1. TaC(100) [Fm3̄m] on a HfZrO₄(001) [P2₁] [ferroelectric hafnia (100)] substrate: ML-r2SCAN+rVV10 with HSE06 band edges (remark: this method failed a lab check) electron barrier height 1.48 eV
2. Sc₂Ti₂O₇ (C2/m, #12), Nb_Ti: ML-DD-RSH-CAM (remark: further charges may be stable) charge-state transition level (+1/0) referenced to the VBM 5.35 eV
3. OsPtCu₂(1 1 2) (P4/mmm, #123): ML-r²SCAN surface energy per unit area 1.98 J/m^2
4. 4H-SiC(0001)/PdGa interface: ML-r²SCAN interface energy per unit area 1.76 J/m^2
5. amorphous Si73Zr17Ca10 oxynitride with 55% N: ML-r2SCAN+rVV10 (remark: a learned potential made the glass) mass density 3.33 g/cc
6. ScIr₅Rh₂ (Pm3̄m, #221): ML-r²SCAN enthalpy of formation -0.37 eV atom⁻¹
7. interface between crystalline CuMo and HfSiO₄: ML-r²SCAN (remark: a learned potential made the glass) ideal work of separation with unrelaxed surfaces 1.45 J/m^2
8. Ga₂AsSb(001)/Ni₂In₃ interface: ML-r²SCAN interface energy per unit area 0.78 J/m^2
9. Nb4N5 on F-terminated diamond(110): ML-r²SCAN interface energy per unit area -3.31 J/m^2
10. Sr₀.₅Pb₀.₅Sn₀.₇₅Ti₀.₂₅O₃/KTaO₃ on a (001) PrScO₃ substrate: an ML model of a dielectric-dependent hybrid + SOC (remark: this method failed a lab check) conduction band discontinuity ΔEc (positive if higher in KTaO₃) -0.93 eV
11. HgLaAgSe₂S (Cmcm, #63), V_Se, in the growth environment that most promotes this defect: ML-r2SCAN+rVV10 with HSE06 band edges (remark: further charges may be stable) midgap formation energy 1.52 eV
12. glassy Si-Mg-O-N (cation ratio Si:Mg = 63:37, N/(N+O) = 0.51): ML-r2SCAN with HSE06's shift (remark: a learned potential made the glass; this method failed a lab check) predicted Tauc gap 4.91 eV
13. Se₆H₄Zr₂O₇U (P1̄, #2): ML-r2SCAN+rVV10 effective mass of a hole (m*h) 2.63 m_e
14. Ta3Mo on amorphous Al2O3: ML-r²SCAN (remark: a learned potential made the glass; this method failed a lab check) effective metal work function 3.90 eV
15. CoPtO₃ (R3c, #161): ML-r2SCAN+U and HSE06 static dielectric constant ε0 12.4
16. film of LaMg(100) [Pm3̄m] on Ag₂F(011̄1) [P3̄m1]: ML-r2SCAN+rVV10 (remark: this method failed a lab check) interfacial work of separation 3.14 J/m^2